Estimated by a model fitted to DFT

Calculations on P63/mmc Er(10-10) on Cmcm Zr3AlN(001) with surrogate r²SCAN+rVV10 yield a work of separation of 2.71 J/m².

With surrogate r²SCAN+rVV10, we obtain for orthorhombic Cu2GeTe3(101)/orthorhombic CaSO4(001) (remark: this method failed a lab check: work of separation) a work of separation of 0.26 J/m².

Calculations on I4/mcm W5Si3(110) on Fm-3m Na2Se(110) with surrogate r²SCAN+rVV10 (remark: this method failed a lab check: work of separation) yield a work of separation of 1.06 J/m².

With surrogate r²SCAN+rVV10, we obtain for tetragonal Pt2Si(112)/bixbyite-type Pr2O3(110) (remark: this method failed a lab check: work of separation) a work of separation of 1.75 J/m².